Surrogate-model predictions (not first-principles results)

We ran ML-DFT (r2SCAN) on monoclinic Li9Cu6Ni8Pd4 (C2/m) and found that its universal elastic anisotropy index is 1.42.

We ran ML-DFT (r2SCAN) on SrPdGa2 (R-3m) and found that its average interband contribution to Im(ε) in the 800–2500 nm range is 20.1.